Machine-learning estimates (not calculations).

Calculations on a-LaSiScOxNy (La:Si:Sc = 40:32:28, O:N = 69:31) with ML-r²SCAN (remark: a learned potential made the glass) yield a predicted E_g including tail states of 3.0 eV.
With ML-r2SCAN+D3, we obtain for a-Sb5Se56Si39 (remark: a learned potential made the glass) a predicted band gap (tail states excluded) of 2.0 eV.